These calculated values have been blurred a little, so none is exact

At the approximate hybrid DFT (HSE06) level, the C_O–C_O pair in HfO₂ (hafnium dioxide) [Pca2₁, #29] (remark: the host may rearrange around C_O–C_O(+6); C_O–C_O(+6) may not be converged; C_O–C_O(+4) may not be converged; a level of C_O–C_O may be missing) shows a (4+/6+) level relative to the valence band maximum of 2.24 eV.